1. BaMnSc$_2$S$_5$ in Cmc2$_1$, #36: ML-r²SCAN direction-averaged phonon thermal conductivity of the isotopically pure crystal at 300 K from the Boltzmann transport equation with r2SCAN 1.94 W/mK
2. CaMgAlSbO$_6$ in R3, #146: ML-r²SCAN direction-averaged phonon thermal conductivity of the isotopically pure crystal at 300 K from the Boltzmann transport equation with r2SCAN 9.3 W/mK
3. K$_2$LiCdCl$_5$ in Cmc2$_1$, #36: ML-r2SCAN+rVV10 direction-averaged phonon thermal conductivity of the isotopically pure crystal at 300 K from the Boltzmann transport equation with r2SCAN 0.71 W/mK
4. TeS$_3$ in Pnna, #52, at 300 K: ML-r²SCAN lattice contribution to thermal conductivity in the isotopically pure limit 1.37 W/mK
5. La$_2$Hf$_2$Se$_7$ in Fd-3m, #227, temperature: 300: ML-r²SCAN direction-averaged phonon thermal conductivity of the isotopically pure crystal at 300 K from the Boltzmann transport equation with r2SCAN 1.18 W/mK
6. InAlSeS$_2$ in Cc, #9, temperature: 300: ML-r2SCAN+rVV10 direction-averaged phonon thermal conductivity of the isotopically pure crystal at 300 K from the Boltzmann transport equation with r2SCAN 3.6 W/mK
7. La$_2$VS$_4$ in Cm, #8, at 300 K: ML-r2SCAN+rVV10 lattice contribution to thermal conductivity in the isotopically pure limit 2.09 W/mK
8. Al2Mo3O12 in Ia-3d, at 300 K: ML-r2SCAN+U lattice contribution to thermal conductivity in the isotopically pure limit 2.11 W/mK
9. Ba$_5$Te$_2$Se$_2$S in P-1, #2, at 300 K: ML-r2SCAN+rVV10 lattice contribution to thermal conductivity in the isotopically pure limit 3.3 W/mK
10. CsGaSe$_2$ in C2/c, #15, temperature: 300: ML-r2SCAN+rVV10 direction-averaged phonon thermal conductivity of the isotopically pure crystal at 300 K from the Boltzmann transport equation with r2SCAN 0.94 W/mK
11. Al$_3$In$_7$Ga$_2$As$_3$P$_9$ in P3m1, #156, at 300 K: ML-r²SCAN lattice contribution to thermal conductivity in the isotopically pure limit 22.7 W/mK
12. ReSbS in P2$_1$/c, #14, at 300 K: ML-r²SCAN lattice contribution to thermal conductivity in the isotopically pure limit 19.9 W/mK
13. ZnWO$_4$ in P2/c, #13, at 300 K: ML-r²SCAN lattice contribution to thermal conductivity in the isotopically pure limit 4.5 W/mK
14. CdCoBiO$_4$ in P2$_1$2$_1$2$_1$, #19, at 300 K: ML-r²SCAN lattice contribution to thermal conductivity in the isotopically pure limit 1.95 W/mK
15. Na$_4$SnP$_{10}$ in R3m, #160, temperature: 300: ML-r²SCAN direction-averaged phonon thermal conductivity of the isotopically pure crystal at 300 K from the Boltzmann transport equation with r2SCAN 1.19 W/mK
16. Ta$_2$In$_2$NiTeO$_{11}$ in C2/m, #12, at 300 K: ML-r²SCAN lattice contribution to thermal conductivity in the isotopically pure limit 4.4 W/mK
17. Ba3As3US8 in R-3m, at 300 K: ML-r2SCAN+rVV10 lattice contribution to thermal conductivity in the isotopically pure limit 0.88 W/mK
18. SrZn2Te3 in Cc: ML-r2SCAN+rVV10 direction-averaged phonon thermal conductivity of the isotopically pure crystal at 300 K from the Boltzmann transport equation with r2SCAN 0.65 W/mK
19. Rb$_4$CoO$_4$ in P4$_2$/nmc, #137, at 300 K: ML-r2SCAN+U lattice contribution to thermal conductivity in the isotopically pure limit 0.98 W/mK
20. MgTiNiO$_4$ in P-1, #2, at 300 K: ML-r2SCAN+U lattice contribution to thermal conductivity in the isotopically pure limit 11.8 W/mK
21. CuHg$_2$BN$_4$ in P-1, #2: ML-r²SCAN direction-averaged phonon thermal conductivity of the isotopically pure crystal at 300 K from the Boltzmann transport equation with r2SCAN 3.8 W/mK
22. La$_2$SrY$_2$Cu$_2$PtO$_{10}$ in C2/m, #12, at 300 K: ML-r²SCAN lattice contribution to thermal conductivity in the isotopically pure limit 3.21 W/mK
23. Ca$_2$TiSe$_4$ in P2$_1$, #4, temperature: 300: ML-r²SCAN direction-averaged phonon thermal conductivity of the isotopically pure crystal at 300 K from the Boltzmann transport equation with r2SCAN 0.78 W/mK
24. Sn$_{12}$Te$_3$Pb$_8$Se$_{15}$O$_2$ in P-1, #2: ML-r2SCAN+rVV10 direction-averaged phonon thermal conductivity of the isotopically pure crystal at 300 K from the Boltzmann transport equation with r2SCAN 0.60 W/mK
25. NaMgGaTe$_3$ in Cm, #8: ML-r2SCAN+rVV10 direction-averaged phonon thermal conductivity of the isotopically pure crystal at 300 K from the Boltzmann transport equation with r2SCAN 1.89 W/mK
26. Rb2SeO4 in C2/c, temperature: 300: ML-r²SCAN direction-averaged phonon thermal conductivity of the isotopically pure crystal at 300 K from the Boltzmann transport equation with r2SCAN 0.67 W/mK
27. KRbSe in P4/nmm, at 300 K: ML-r2SCAN+rVV10 lattice contribution to thermal conductivity in the isotopically pure limit 1.23 W/mK
28. Y$_{10}$Mg$_3$Cd$_2$Se$_{20}$ in P-3, #147, at 300 K: ML-r2SCAN+rVV10 lattice contribution to thermal conductivity in the isotopically pure limit 1.36 W/mK
29. Li$_3$TaSe$_4$ in I-42m, #121: ML-r2SCAN+rVV10 direction-averaged phonon thermal conductivity of the isotopically pure crystal at 300 K from the Boltzmann transport equation with r2SCAN 2.71 W/mK
30. Cs$_2$SrZn$_3$In$_4$P$_4$S$_5$ in P1, #1: ML-r2SCAN+rVV10 direction-averaged phonon thermal conductivity of the isotopically pure crystal at 300 K from the Boltzmann transport equation with r2SCAN 1.40 W/mK
31. CsRbCdSnTe$_4$ in P-42c, #112: ML-r2SCAN+rVV10 direction-averaged phonon thermal conductivity of the isotopically pure crystal at 300 K from the Boltzmann transport equation with r2SCAN 0.78 W/mK
32. Tb$_2$Te$_3$ in C2/m, #12, at 300 K: ML-r2SCAN+rVV10 lattice contribution to thermal conductivity in the isotopically pure limit 2.44 W/mK